Estimated by a model fitted to DFT

When Mn on Hf's site next to interstitial F in HfO2 [Pca21] is calculated with surrogate hybrid DFT (HSE06) (remark: shallow levels aren't counted), the Ec − ε(+/0) is 5.08 eV.